Surrogate-model predictions

Task: estimate the ML-r2SCAN+rVV10 result for hexagonal PrBr$_3$(10-10) with a tetragonal K$_2$MgH$_4$(001) overlayer.
Answer: work of separation 0.18 J/m²

Q: What does ML-r2SCAN+rVV10 give for tetragonal Li$_2$CN$_2$(101) with an orthorhombic PtSi(100) overlayer (remark: this method failed a lab check: work of separation)?
A: The work of separation is 0.83 J/m².

Task: estimate the ML-r2SCAN+rVV10 result for Fd-3m LuIr2(110) on R-3m SrZrN2(10-14) (remark: this method failed a lab check: work of separation).
Answer: work of separation 2.72 J/m²

Task: estimate the ML-r2SCAN+rVV10 result for a La(001)/LaInO$_3$(010) stack (remark: this method failed a lab check: a work of adhesion's change between two substrates).
Answer: work of separation 3.94 J/m²

Task: estimate the ML-r2SCAN+rVV10 result for Fd-3m LaPt2(111) on P63/mmc MoSe2(0001) (remark: this method failed a lab check: work of separation).
Answer: work of separation 1.27 J/m²

Task: estimate the ML-r2SCAN+rVV10 result for cubic Si(110) with a monoclinic NdS$_2$(100) overlayer.
Answer: work of separation 1.2 J/m²

Task: estimate the ML-r2SCAN+rVV10 result for I4/mcm Zr2Ni(110) on C2/m Sc2Si2O7(110) (remark: this method failed a lab check: work of separation).
Answer: work of separation 1.77 J/m²

Task: estimate the ML-r2SCAN+rVV10 result for P4/mmm CoPt(001) on I41/a BaWO4(001) (remark: this method failed a lab check: work of separation).
Answer: work of separation 0.96 J/m²